{"formula": "FeYO12", "sg": "Amm2, no. 38", "xc": "ML-r²SCAN", "interband contribution to ε2 at 0.5 eV": 4.8}
{"formula": "Cu3Mo2O9", "sg": "P-1, no. 2", "xc": "ML-r²SCAN", "predicted Eg^dir [eV]": 1.21}